Machine-learning estimates, not calculations

Within ML-predicted HSE06, a nearest-neighbor pair of a Sn atom occupying an Al site and a Ge atom occupying an Al site in wurtzite AlN [P63mc] (remark: shallow levels aren't counted) is found to have a +2/0 thermodynamic level (from VBM) of 3.91 eV.
An extra Fe atom between lattice sites in the first coordination shell of an empty Si lattice site in 4H-SiC [P63mc] was studied in estimated HSE06 (remark: shallow levels aren't counted), where its position of the -1/-2 level above the VBM equals 2.25 eV.
Within ML-estimated HSE06, an extra, interstitial copper atom beside carbon substituting for zirconium in ZrSiO4 [I41/amd] (remark: shallow levels aren't counted) is found to have a position of the +1/0 level above the VBM of 3.95 eV.
Ge on C's site next to Lu on C's site in C [Fd-3m] was studied in surrogate HSE06 (remark: shallow levels aren't counted), where its thermodynamic charge transition level (+1/0) from the valence band equals 3.15 eV.
B on Si's site next to Mn on Si's site in β-Si3N4 [P63/m] was studied in ML-estimated HSE06 (remark: shallow levels aren't counted), where its -1/-2 level relative to the VBM equals 2.7 eV.
Within ML-predicted HSE06, a nearest-neighbor pair of a Mn atom at an interstitial site and a Nb_Si substitution in diamond cubic Si [Fd-3m] (remark: shallow levels aren't counted) is found to have a +2/+1 level relative to the VBM of 0.48 eV.
Within ML-HSE06, interstitial O next to C occupying one O site in hexagonal La2O3 [P-3m1] (remark: shallow levels aren't counted) is found to have a thermodynamic charge transition level (+4/+2) from the valence band of 2.69 eV.
The F_O-Hf_Si pair in orthorhombic Si2N2O was studied in ML-estimated HSE06 (remark: shallow levels aren't counted), where its transition level above valence band (-1/-3) equals 6.28 eV.
Within ML-estimated HSE06, a complex of an extra Cr atom between lattice sites and an interstitial K atom at nearest-neighbour separation in zincite (ZnO) (remark: shallow levels aren't counted) is found to have a E(+3/+2) − E_VBM of 1.01 eV.
Zr substituting for Hf next to a Cu interstitial in polar orthorhombic HfO2 was studied in ML-predicted HSE06 (remark: shallow levels aren't counted), where its thermodynamic charge transition level (+3/+2) from the valence band equals 0.59 eV.
The Zn-on-Al substitution in the first coordination shell of one Be atom in place of a host La atom in rhombohedral LaAlO3 was studied in ML-predicted HSE06 (remark: shallow levels aren't counted), where its -2/-4 charge-state transition energy above the VBM equals 5.31 eV.
Br on O's site next to K on Ge's site in rutile GeO2 was studied in ML-estimated HSE06 (remark: shallow levels aren't counted), where its transition level above valence band (+1/0) equals 0.8 eV.
As on Ge's site next to interstitial Cr in diamond-cubic Ge [Fd-3m] was studied in surrogate HSE06 (remark: shallow levels aren't counted), where its transition level above valence band (+2/+1) equals 0.3 eV.
A Zn atom occupying an Al site next to a Na interstitial in alpha-Al2O3 was studied in ML-HSE06 (remark: shallow levels aren't counted), where its transition level above valence band (+2/+1) equals 0.21 eV.
Within surrogate HSE06, substitutional Hf on the O site paired with Ag substituting for Zr at nearest-neighbour distance in HfZrO4 [Pc] (an ordered alloy) (remark: shallow levels aren't counted) is found to have a ε(-3/-4) referenced to the valence band edge of 5.2 eV.
Substitutional Ta on the B site adjacent to S on the N sublattice in zinc-blende BN was studied in ML-estimated HSE06 (remark: shallow levels aren't counted), where its ε(+3/+2) above the valence band maximum equals 2.36 eV.
Within ML-HSE06, interstitial H beside a Li_Ca substitution in fluorite CaF2 (remark: shallow levels aren't counted) is found to have a transition level for 0/-2 relative to the VBM of 6.83 eV.
Within ML-HSE06, the F_O-V_O pair in rock-salt MgO (remark: shallow levels aren't counted) is found to have a ε(+2/+1) − E_V of 3.3 eV.
Within estimated HSE06, Mo substituting for Ga paired with one Ge atom in place of a host Ga atom at nearest-neighbour distance in wurtzite GaN (remark: shallow levels aren't counted) is found to have a ε(+4/+3) referenced to the valence band edge of 0.3 eV.
Substitutional Ba on the Be site adjacent to interstitial H in wurtzite BeO [P63mc] was studied in ML-HSE06 (remark: shallow levels aren't counted), where its +3/+2 charge-state transition energy above the VBM equals 0.04 eV.
Within ML-HSE06, Si on Ga's site next to interstitial Be in zinc-blende GaAs (remark: shallow levels aren't counted) is found to have an energy of the +3/+1 transition above the valence band top of 0.49 eV.
B substituting for Y next to Ti at a site normally held by Y in bixbyite Y2O3 was studied in ML-HSE06 (remark: shallow levels aren't counted), where its ε(0/-1) − E_V equals 4.73 eV.
Within estimated HSE06, a nearest-neighbor pair of W substituting for B and substitutional La on the B sublattice in zinc-blende BAs (remark: shallow levels aren't counted) is found to have a E(+3/+2) − E_VBM of 0.27 eV.
A nearest-neighbor pair of Se substituting for P and Ga replacing a P atom in zinc-blende InP was studied in ML-estimated HSE06 (remark: shallow levels aren't counted), where its transition level above valence band (+1/0) equals 0.6 eV.